Output of a DFT surrogate (not calculations).

We ran ML-r2SCAN+rVV10 on amorphous Ti0.73Y0.27O1.87 (remark: a learned potential made the glass) and found that its Young's modulus is 123 GPa.